Calculated results with some random noise added

crystal & space group & system & method & result \\
\hline
monoclinic HfO2 & P21/c & 1NN complex of the O interstitial with substitutional Si on the Hf site & approximate HSE06 & neutral-state association energy 1.05 eV \\
cubic BAs & - & Si atom occupying a B site next to Si substituting for B & approximate HSE06 & complex binding energy with E_F at mid-gap -0.58 eV \\